Estimated by a model fitted to DFT

At the estimated r2SCAN level, Sn migration by the vacancy mechanism in SiC [F-43m] (3C, on Si's site, paired with a vacancy of Si, charge -2) shows a migration barrier of 3.71 eV.
According to ML-HSE06, Mg on La's site next to Sn on La's site in hexagonal La2O3 [P-3m1] has an E_bind (> 0 is attractive) for Mg_La⁻ + Sn_La⁺ → (Mg_La–Sn_La)⁰ of 0.35 eV.
According to estimated HSE06, indium replacing gallium adjacent to copper replacing gallium (In_Ga–Cu_Ga) in β-Ga₂O₃ [C2/m] has an E_bind (> 0 is attractive) for Cu_Ga⁺ + In_Ga⁰ + h⁺ → (Cu_Ga–In_Ga)²⁺ of -0.04 eV.
At the ML-estimated HSE06 level, interstitial N next to interstitial Ni in monoclinic HfO2 [P21/c] shows an E_bind (> 0 is attractive) for E_F at midgap of 0.97 eV.
According to estimated HSE06, Te on Sb's site next to interstitial vanadium (V, which isn't a vacancy) in zinc-blende GaSb [F-43m] has an E_bind (> 0 is attractive) for neutral defects of 0.29 eV.
According to ML-predicted r2SCAN, magnesium interstitial migration in AlN (net charge 0) has a migration barrier of 1.2 eV.
According to ML-predicted r2SCAN, tungsten interstitial migration in GaAs (doubly positive) has a migration barrier of 1.32 eV.
At the ML-predicted r2SCAN level, Sc migration by the interstitial mechanism in TiO2 [I41/amd] (anatase, charge +3) shows a migration barrier of 1.16 eV.
According to surrogate HSE06, a substitutional tellurium atom adjacent to a substitutional boron atom (Te_C–B_C) in cubic diamond (C) has an E_bind (> 0 is attractive) for B_C⁻ + Te_C⁰ → (B_C–Te_C)⁻ of 0.62 eV.
At the ML-estimated HSE06 level, interstitial vanadium adjacent to interstitial carbon in GaN shows an E_bind (> 0 is attractive) for Cᵢ⁻ + vanadiumᵢ⁰ → (Cᵢ–vanadiumᵢ)⁻ of 2.2 eV.
According to surrogate HSE06, interstitial beryllium adjacent to zinc replacing aluminum (Beᵢ–Zn_Al) in sapphire (Al₂O₃) has an E_bind (> 0 is attractive) for Zn_Al⁻ + Beᵢ²⁺ → (Zn_Al–Beᵢ)⁺ of 1.36 eV.
According to estimated HSE06, silicon replacing hafnium adjacent to carbon replacing zirconium (Si_Hf–C_Zr) in ZrHfO₄ [Pc] (an ordered alloy) has an E_bind (> 0 is attractive) for C_Zr⁰ + Si_Hf⁺ → (C_Zr–Si_Hf)⁺ of 1.28 eV.
At the estimated HSE06 level, an oxygen interstitial adjacent to fluorine replacing oxygen (Oᵢ–F_O) in monoclinic ZrO₂ [P2₁/c] shows an E_bind (> 0 is attractive) for neutral defects of 2.69 eV.
According to surrogate HSE06, titanium replacing magnesium adjacent to titanium replacing magnesium (Ti_Mg–Ti_Mg) in MgO has an E_bind (> 0 is attractive) for Ti_Mg⁰ + Ti_Mg⁰ → (Ti_Mg–Ti_Mg)⁰ of 0.35 eV.
According to estimated HSE06, chromium interstitial migration in Si (triply positive) has a migration barrier of 1.34 eV.
At the ML-HSE06 level, interstitial sodium adjacent to sodium replacing yttrium (Naᵢ–Na_Y) in cubic Y₂O₃ [Ia3̄] (remark: shallow levels aren't counted) shows a (0/−) CTL above the VBM of 0.73 eV.
According to ML-HSE06, nitrogen replacing sulfur adjacent to calcium replacing molybdenum (N_S–Ca_Mo) in 2H-MoS₂ has an E_bind (> 0 is attractive) for Ca_Mo⁻ + N_S⁻ → (Ca_Mo–N_S)²⁻ of 0.35 eV.
At the ML-HSE06 level, Nb on Si's site next to interstitial Li in alpha-quartz SiO2 [P3221] shows an E_bind (> 0 is attractive) for Nb_Si⁰ + Liᵢ⁺ → (Nb_Si–Liᵢ)⁺ of 0.27 eV.
At the ML-predicted HSE06 level, interstitial copper adjacent to silicon replacing boron (Cuᵢ–Si_B) in c-BN (remark: shallow levels aren't counted) shows a (2+/0) CTL above the VBM of 3.64 eV.
At the estimated r2SCAN level, hafnium interstitial migration in zincblende BAs (net charge +4) shows a migration barrier of 2.7 eV.
According to ML-HSE06, potassium replacing indium adjacent to cadmium replacing gallium (K_In–Cd_Ga) in ZnGaInO₄ [P2/m] (an ordered alloy) (remark: shallow levels aren't counted) has a (0/−) CTL above the VBM of 0.82 eV.
According to ML-HSE06, hafnium replacing tin adjacent to copper replacing tin (Hf_Sn–Cu_Sn) in rutile SnO₂ (remark: shallow levels aren't counted) has a (2−/3−) CTL below the CBM of 0.59 eV.